{"compound": "B2 Ti1", "space_group": "P6/mmm", "method": "ML-PBEsol with spin–orbit coupling", "resistivity at 300 K [μΩ cm]": 6.6}
{"compound": "Ge1 Si1 Ti2", "space_group": "P21/m", "method": "ML-r²SCAN", "resistivity at 300 K [μΩ cm]": 25.3}
{"compound": "La8 Ru2 Zn1", "space_group": "C2/m", "method": "ML-r²SCAN", "resistivity at 300 K [μΩ cm]": 215}
{"compound": "Co7 Fe3", "space_group": "C2/m", "method": "ML-PBEsol with spin–orbit coupling", "resistivity at 300 K [μΩ cm]": 2.96}
{"compound": "C4 Sb1 Zr6", "space_group": "Cmcm", "method": "ML-PBEsol", "resistivity at 300 K [μΩ cm]": 43.9}
{"compound": "Ge2 Li1 Ni2 Sm1", "space_group": "Pmn21", "method": "ML-r²SCAN", "resistivity at 300 K [μΩ cm]": 32.4}
{"compound": "Al1 Fe1 Pt1", "space_group": "Cc", "method": "ML-r²SCAN", "resistivity at 300 K [μΩ cm]": 20.8}
{"compound": "PrAgSn", "space_group": "P4/mmm", "method": "ML-PBEsol", "resistivity at 300 K [μΩ cm]": 31.6}